Approximate values: calculated results with some random noise added.

Within the approximate HSE06 approximation, the complex binding energy for neutral pair from neutral constituents (energy cost of separating the pair) for a pair made of Ca replacing Al and a vacancy on the Al sublattice (Ca$_\text{Al}$–V$_\text{Al}$) in α-Al$_2$O$_3$ (remark: Ca_Al–v_Al(0) can rearrange into a lower defect; Ca_Al–v_Al can rearrange into a lower defect; v_Al can rearrange into a lower defect) takes the value 1.2 eV.
Method: approximate HSE06; property: complex binding energy for neutral pair from neutral constituents (energy cost of separating the pair); structure: a pair made of Ca replacing Hf and Lu replacing Hf (Ca$_\text{Hf}$–Lu$_\text{Hf}$) in m-HfO$_2$ (remark: the host may rearrange around Ca_Hf–Lu_Hf(0); the host may rearrange around Ca_Hf(0)); value: 0.65 eV.
Note on a pair made of F replacing O and W replacing Hf (F$_\text{O}$–W$_\text{Hf}$) in ordered Hf$_{0.5}$Zr$_{0.5}$O$_2$ (Pc, ordered alloy): complex binding energy for neutral pair from neutral constituents (energy cost of separating the pair) with approximate HSE06 is 0.5 eV.
At the approximate HSE06 level, the complex binding energy for neutral pair from neutral constituents (energy cost of separating the pair) for a pair made of N replacing Se and N replacing Se (N$_\text{Se}$–N$_\text{Se}$) in 2H-WSe$_2$ is about 0.3 eV.
Evaluating the complex binding energy for neutral pair from neutral constituents (energy cost of separating the pair) for a pair made of Hf replacing Zr and Sc replacing Zr (Hf$_\text{Zr}$–Sc$_\text{Zr}$) in baddeleyite (ZrO$_2$) with approximate HSE06 gives about 0.10 eV.
Our approximate HSE06 estimate of the complex binding energy for neutral pair from neutral constituents (energy cost of separating the pair) for a pair made of Ga replacing Ti and Mg replacing Ti (Ga$_\text{Ti}$–Mg$_\text{Ti}$) in rutile TiO$_2$ (P4$_2$/mnm) (remark: sensitive to the host's soft mode; Ga_Ti–Mg_Ti(0) may not be converged) is 0.05 eV.
Turning to N on O's site next to N on O's site in alpha-SnO (P4/nmm), the approximate HSE06 complex binding energy for neutral pair from neutral constituents (energy cost of separating the pair) amounts to about 0.04 eV.
Based on approximate HSE06, the complex binding energy for neutral pair from neutral constituents (energy cost of separating the pair) for Lu on Hf's site next to interstitial Li in monoclinic HfO2 (P21/c) is estimated at about 5.67 eV.
